According to ML-HSE06, the (100) surface of Ga4TiO8 in I213 (from the bulk band edges) has an ionisation energy of 8.42 eV.

At the ML-r2SCAN level, ScWTi₆ in #194 shows a bulk modulus of 115 GPa.

At the ML-r2SCAN+U level, Na₃Ga₃ZrO₈ in #166 shows an estimated VBM–CBM gap of 4.05 eV.

At the ML-PBEsol level, FeCo2Si3 in P212121 shows a room-temperature resistivity of 55 uOhm cm.